Rough figures, taken from calculations and perturbed at random.

If approximate HSE is used for the (Ga_Ti + H_i) complex in rutile TiO2 (remark: sensitive to the host's soft mode), the resulting association energy (isolated defects minus complex) for Fermi level at the host's own trapped hole's level is 0.01 eV.
Here the dopant segregation energy referenced to the bulk for the Se_Si impurity at film site 3 in wide sample 8 of the Si/a-Ti0.50Si0.50 interface (local coordination 6 Ti + 1 Si) is given by approximate r2SCAN (VASP, relaxed) as -2.6 eV.
[approximate HSE06 with spin–orbit coupling] The VBM of the first layer relative to the second layer for the Cd0.5625Mg0.4375S0.375Se0.625/Cd0.3125Mg0.6875S0.875Te0.125 heterojunction, strained to InP (001) is about -0.12 eV.
If approximate HSE is used for Cl on O's site next to Cl on O's site in beta-Ga2O3 (C2/m), the resulting association energy (isolated defects minus complex) for neutral defects is 0.0 eV.
With the approximate HSE functional, the energy barrier for migration within the (0 0 1) plane for interstitial B diffusion in Al1 N1 (q = +3) works out to about 1.4 eV.
We report the approximate HSE association energy (isolated defects minus complex) for neutral defects for Na on Mg's site next to Na on Mg's site in MgO (Fm-3m) as about 0.8 eV.
Result for the (Nb_Hf + Sr_Hf) complex in monoclinic HfO2 (P2_1/c) (remark: the host may rearrange around Nb_Hf–Sr_Hf(+1); the host may rearrange around Sr_Hf(0)), approximate HSE level, association energy (isolated defects minus complex) for Nb_Hf• + Sr_Hf× ⇌ (Nb_Hf-Sr_Hf)•: about -0.08 eV.
The table lists the approximate r2SCAN+rVV10 with HSE06 band edges CBM of the top layer relative to the bottom layer for MoSi2N4 on WTeSe as about -0.21 eV.
The value we adopt for the approximate r²SCAN diffusional activation energy of the Zr–vacancy pair moving on the Au sublattice in Au is 1.60 eV.
